Estimates from a network trained on simulations for possibly hypothetical materials (not calculations):

Task: estimate the ML model of the study of adsorption in HSE06+D4 (starting from r²SCAN's structures) result for the (2 2 1) facet of intermetallic Rh3Pd5 in Cmmm.
Answer: H adsorption energy (HSE06+D4) -0.83 eV

Task: estimate the ML model of the study of adsorption in HSE06+D4 (starting from r²SCAN's structures) result for the (010) surface of As3InO6 in Cmc21.
Answer: energy of adsorption of OH from the D4-corrected HSE06 hybrid functional 1.46 eV

Q: What does ML-DFT (r2SCAN) give for the (0 1 0) facet of silver tin telluride (Ag3SnTe3) in P2_1/c?
A: The O adsorption energy (r2SCAN) is 1.59 eV.

Task: estimate the ML-DFT (r2SCAN) result for the (1 2 1) facet of lanthanum aluminum oxide (LaAlO3) in Pnma.
Answer: H adsorption energy (r2SCAN) 0.90 eV

Q: What does an ML model of the study of adsorption in HSE06 (starting from r²SCAN's structures) give for the (0 0 1) facet of Bi6TeO12 in P-1?
A: The DFT-HSE06 adsorption energy of atomic fluorine is 1.52 eV.

Q: What does an ML model of the study of adsorption in HSE06 (starting from r²SCAN+rVV10's structures) give for the (0001) surface of Hg2Al2S in R-3m?
A: The CO adsorption energy (HSE06) is 0.10 eV.

Q: What does ML-RPBE give for the (0 1 0) facet of intermetallic Ba3CaMgZr3 in Pmn2_1?
A: The RPBE ΔE_ads(*H) is -0.58 eV.

Task: estimate the ML model of the study of adsorption in HSE06+D4 (starting from r²SCAN+rVV10's structures) result for the (0 1 0) facet of intermetallic Pt3In2Sn in Pmma.
Answer: O adsorption energy (HSE06+D4) 1.57 eV

Q: What does an ML model of the study of adsorption in HSE06+D4 (starting from r²SCAN's structures) give for the (0001) facet of lanthanum tantalum carbide (LaTa2C2) in R-3m?
A: The energy of adsorption of CO from the D4-corrected HSE06 hybrid functional is -2.36 eV.

Q: What does ML-RPBE give for the (1 1 0) facet of LiZn2BS4 in I-42m?
A: The RPBE ΔE_ads(*H) is 1.38 eV.

Q: What does ML-DFT (r2SCAN) give for the (10-10) facet of intermetallic Ni18CuRh11Al6 in P-62m?
A: The H adsorption energy (r2SCAN) is -0.74 eV.

Task: estimate the ML model of the study of adsorption in HSE06 (starting from r²SCAN's structures) result for the (1 1 4) facet of calcium cobalt platinum germanide (CaCo2Pt10Ge3) in P4/mmm.
Answer: OH adsorption energy (HSE06) -0.20 eV